Crystal, Space group, Theory, Position of the strongest infrared absorption band [cm-1]
monoclinic C₇H₁₆B₉N, #9, ML-r²SCAN, 1836
monoclinic GdSb₂O₄I, #14, ML-r²SCAN, 391
triclinic Ca₂K₃Cl₈, #2, ML-r2SCAN+rVV10 and HSE06, 224
cubic TaSrF₇, #205, ML-r²SCAN, 539
orthorhombic CaTeO₅Ge, #60, ML-r²SCAN, 668
monoclinic SiB₂O₅, #11, ML-r²SCAN, 1193
hexagonal AlBa₃N₃, #176, ML-r²SCAN, 535
tetragonal ZrP₂Se₆, #84, ML-r²SCAN, 414
triclinic Ag₂BaSiTe₃S, #1, ML-r2SCAN+rVV10 and r2SCAN, 498
monoclinic TaGaO₄, #12, ML-r2SCAN+rVV10 and r2SCAN, 508
orthorhombic MgBa₂SbAs, #36, ML-r2SCAN+rVV10 and r2SCAN, 188
monoclinic Ti₂Nd₂O₇, #12, ML-r²SCAN, 636
K2ScCrO4, P2/m, ML-r2SCAN+U and HSE06, 362
Co(SnH4N2S)2(SSnN)2, P-1, ML-r2SCAN+rVV10 and HSE06, 1578
orthorhombic MoK₂O₄, #62, ML-r²SCAN, 860
orthorhombic MgAlO₄B, #56, ML-r²SCAN, 1333